(102) Ac2MgHfSe6 surface [P21/c, monoclinic]
functional: ML-r2SCAN+rVV10
ionization potential (IP): 5.51 eV

NaBa2Fe2N3 [P3m1], (10-10) surface
functional: ML-DFT (r2SCAN)
ionization potential (IP): 1.85 eV

(110) Ga3SbP2 surface [Cmc21, orthorhombic]
functional: ML-r2SCAN+rVV10
ionization potential (IP): 5.24 eV

(100) CuMoSbO6 surface [P42nm, tetragonal]
functional: ML-DFT (r2SCAN)
ionization potential (IP): 6.33 eV

(010) Ba3Zr2O7 surface [Fmm2, orthorhombic]
functional: ML-DFT (r2SCAN)
ionization potential (IP): 3.92 eV

(10-10) SrPb3O4 surface [P-62c, hexagonal]
functional: ML-DFT (r2SCAN)
ionization potential (IP): 5.03 eV

ZnCoOTe [P63mc], (10-10) surface
functional: ML-r2SCAN+rVV10
ionization potential (IP): 4.96 eV

Y3WO6 [P21/m], (100) surface
functional: ML-r2SCAN+U
ionization potential (IP): 3.30 eV

Cu2ZrO3 [C2/m], (001) surface
functional: ML-DFT (r2SCAN)
ionization potential (IP): 5.15 eV

(001) actinium sulfide surface [Pnma, orthorhombic]
functional: ML-r2SCAN+rVV10
ionization potential (IP): 5.33 eV

(231) Ba2VGaAs4 surface [I-4, tetragonal]
functional: ML-DFT (r2SCAN)
ionization potential (IP): 3.77 eV

(110) BaCaYTaO6 surface [F-43m, cubic]
functional: ML-DFT (r2SCAN)
ionization potential (IP): 5.58 eV

MgSe [P63mc], (0001) surface
functional: ML-r2SCAN+rVV10
ionization potential (IP): 6.37 eV

(114) Ba16Zr7WO32 surface [P4/mmm, tetragonal]
functional: ML-DFT (r2SCAN)
ionization potential (IP): 1.83 eV

(011) CuTi5O11 surface [P21/c, monoclinic]
functional: ML-DFT (r2SCAN)
ionization potential (IP): 7.06 eV

(411) CeY5TaN8 surface [Immm, orthorhombic]
functional: ML-DFT (r2SCAN)
ionization potential (IP): 3.41 eV

(001) ordered Ga2Sn0.5Ge0.5Te surface [I-42m, tetragonal]
functional: ML-r2SCAN+D4
ionization potential (IP): 4.71 eV

(010) AlAuO3 surface [Pcca, orthorhombic]
functional: ML-DFT (r2SCAN)
ionization potential (IP): 6.93 eV

SrAg2SiS4 [I222], (010) surface
functional: ML-r2SCAN+rVV10
ionization potential (IP): 5.39 eV

(100) LuAlN2 surface [Pna21, orthorhombic]
functional: ML-DFT (r2SCAN)
ionization potential (IP): 3.72 eV

Ga2Se5 [C2/c], (010) surface
functional: ML-DFT (r2SCAN)
ionization potential (IP): 5.63 eV

(001) Ac2ZrS5 surface [Pnma, orthorhombic]
functional: ML-DFT (r2SCAN)
ionization potential (IP): 6.07 eV

(001) Ba2Ca2Zn3P3F5 surface [P-1, triclinic]
functional: ML-DFT (r2SCAN)
ionization potential (IP): 3.02 eV

(110) RbTmP4O12 surface [P21/c, monoclinic]
functional: ML-DFT (r2SCAN)
remark: 4f levels left out
ionization potential (IP): 6.94 eV